Compound  Symmetry  Functional  Effective mass of holes in the a–b plane [m_0]
Be₂KNaP₂  P4mm  ML-r2SCAN  0.36
BiCs₃O₈P₂  P3̄m1  ML-r2SCAN  2.86